Surrogate-model predictions

Crystal; Symmetry; System; Theory; Remark; Result
α-quartz SiO₂; P3₂21, #154; Be–Mg defect pair (Beᵢ–Mg_Si); ML-hybrid DFT (HSE06); shallow levels aren't counted; trap level E_t − E_v (2-/-) 6.65 eV
monoclinic HfO₂; P2₁/c, #14; Si–P defect pair (SiHf–PHf); ML-hybrid DFT (HSE06); shallow levels aren't counted; trap level E_t − E_v (3-/2-) 5.01 eV